Estimates for ideal, clean interfaces

At the estimated r2SCAN+rVV10 level, BeSiN2 (010) (Pna2_1) on top of Ca2Ge (100) (Pnma) shows a work of separation of 1.78 J/m².
At the estimated r2SCAN+rVV10 level, Pnma Pt2Ge3(100) on Immm Nb3B4(001) shows a work of separation of 4.29 J/m².
At the estimated r2SCAN+rVV10 level, SrPd5 (0001) (P6/mmm) on top of NaCl (100) (Fm-3m) (remark: this method failed a lab check: work of separation) shows a work of separation of 0.62 J/m².
According to estimated r2SCAN+rVV10, PtSn2 (111) (Fm-3m) on top of CaSnO3 (010) (Pnma) (remark: this method failed a lab check: work of separation) has a work of separation of 1.06 J/m².
At the estimated r2SCAN+rVV10 level, WP2 (021) (Cmc2_1) on top of MgTe (10-10) (P6_3mc) (remark: this method failed a lab check: work of separation) shows a work of separation of 0.81 J/m².
According to estimated r2SCAN+rVV10, VTc (111) (Pm-3m) on top of PtGe (101) (Pnma) has a work of separation of 4.34 J/m².
According to estimated r2SCAN+rVV10, P42/mnm V8N(100) on Fm-3m MgSe(100) (remark: this method failed a lab check: work of separation) has a work of separation of 1.93 J/m².
At the estimated r2SCAN+rVV10 level, SiSe2 (010) (Ibam) on top of LaYO3 (100) (Pnma) shows a work of separation of 0.4 J/m².
At the estimated r2SCAN+rVV10 level, Fm-3m Al(111) on Fm-3m PbF2(111) (remark: this method failed a lab check: work of separation) shows a work of separation of 0.8 J/m².
According to estimated r2SCAN+rVV10, Ir3Ge7 (100) (Im-3m) on top of TaN (100) (Fm-3m) has a work of separation of 2.18 J/m².
At the estimated r2SCAN+rVV10 level, Pt2B (0001) (P6_3/mmc) on top of ZrSi2 (001) (Cmcm) shows a work of separation of 3.74 J/m².
According to estimated r2SCAN+rVV10, LiBr (100) (Fm-3m) on top of Gd3NbO7 (010) (Cmcm) has a work of separation of 0.67 J/m².